Estimated by a model fitted to DFT

wurtzite AlN (space group P63mc), Sn on the Al sublattice with the C-on-Al substitution as its nearest neighbour; ML-HSE06; stabilization energy of the pair in C_Al(0) + Sn_Al(+1) → C_Al–Sn_Al(+1): 0.64 eV